formula, functional, remark, formation energy [eV/atom]
a-(SiO2)0.649(Sc2O3)0.257(La2O3)0.095, ML-r²SCAN, a learned potential made the glass, -3.33
a-Ge47As21Sb32 (at.%), ML-r2SCAN+D3, a learned potential made the glass, -0.01
a-Ge65Si24S11 (at.%), ML-r2SCAN+D3, a learned potential made the glass, -0.17
a-(Y2O3)0.307(MgO)0.458(SiO2)0.235, ML-r²SCAN, a learned potential made the glass, -3.33
a-Al0.45Si0.29Sc0.17Mg0.09O1.307N0.195, ML-r²SCAN, a learned potential made the glass, -2.87
amorphous Ge56Mg32La12 oxynitride with 36% N, ML-r²SCAN, a learned potential made the glass, -1.93
amorphous Si50Mg37Ti13 oxynitride with 25% N, ML-r²SCAN, a learned potential made the glass, -2.45
a-(SiO2)0.497(Al2O3)0.186(SrO)0.261(Y2O3)0.056, ML-r²SCAN, a learned potential made the glass, -3.18